# A fitted model's guesses for real and hypothetical materials (not simulated directly)

| Compound | Symmetry | Functional | Static dielectric constant |
|---|---|---|---|
| InTeBr | R3m | ML-HSE06+D3 | 10 |
| CuNbH<sub>6</sub> | P-1 | ML-r2SCAN+U and HSE06 | 14 |